| Compound | Space group | Method | Hydrostatic bulk modulus [GPa] |
|---|---|---|---|
| PtCuBiS$_4$ | Imma | ML-r²SCAN | 82 |
| Sn3TiAl8 | R3m | ML-r²SCAN | 79 |
| SnPt$_2$ | Pnma | ML-r²SCAN | 175 |
| Ti$_4$Ru$_2$La$_3$ | C2/m | ML-r²SCAN | 64 |